Calculated results with some random noise added

Compound & Space group & Case & Functional & Migration barrier (within the (0 0 1) plane) [eV] \\
\hline
BN & P63/mmc & Na migration by the interstitial mechanism, hexagonal, charge +1 & approximate HSE06 hybrid DFT & 0.6 \\